Output of a DFT surrogate (not simulated directly).

RaZrO3 in No. 62, (010) surface, from the bulk band edges / ML-r²SCAN / VBM depth below vacuum 4.66 eV
SrCrF6 in No. 12, (010) surface, from the bulk band edges / ML-HSE / VBM depth below vacuum 9.70 eV
InP3O9 in No. 9, (001) surface, from the bulk band edges / ML-r²SCAN / VBM depth below vacuum 8.57 eV
Ho3TaO7 in P1, (1-10) surface, from the bulk band edges / ML-r2SCAN+U (remark: 4f levels left out) / VBM depth below vacuum 6.65 eV
Cs2CrO4 in No. 62, (100) surface, from the bulk band edges / ML-HSE / VBM depth below vacuum 6.77 eV
AlHfBO5 in No. 2, (001) surface, from the bulk band edges / ML-HSE / VBM depth below vacuum 8.64 eV
Sr10CaMgAs7P in No. 14, (120) surface, from the bulk band edges / ML-r2SCAN+rVV10 / VBM depth below vacuum 3.14 eV
NaTl3Te2 in No. 12, (001) surface, from the bulk band edges / ML-r²SCAN / VBM depth below vacuum 3.89 eV